| Formula | Symmetry | Theory | Direct absorption onset at α = 1 μm⁻¹ [eV] |
|---|---|---|---|
| monoclinic PdSeO2 | No. 5 | ML-r2SCAN+U+rVV10 shifted to the HSE06 gap | 2.33 |